Task: estimate the ML-HSE06 result for Eu2Hf2O7 (Fd-3m).
Answer: static dielectric constant κ 25.1

Q: What does ML-r²SCAN+U give for UMoO6 (P1)?
A: The static dielectric constant κ is 16.2.